At the ML-r²SCAN+rVV10 level, glassy La$_{0.61}$Al$_{0.23}$Ti$_{0.08}$Nb$_{0.08}$O$_{1.62}$ (remark: a learned potential made the glass) shows a Young's modulus (Y) of 88 GPa. At the ML-DFT-r2SCAN level, amorphous Fe66Si21W8Ti5 (remark: a learned potential made the glass; the modulus is about 15% above a fully relaxed glass's) shows a Young's modulus (Y) of 162 GPa. At the ML-DFT-r2SCAN level, melt-quenched amorphous Co$_{0.65}$B$_{0.26}$P$_{0.09}$ (remark: a learned potential made the glass; the modulus is about 15% above a fully relaxed glass's) shows a Young's modulus (Y) of 197 GPa. According to ML-r²SCAN+rVV10, glassy Zr$_{0.69}$H$_{0.31}$ (density 2.519 g/cm³) (remark: a learned potential made the glass) has a Young's modulus (Y) of 105 GPa.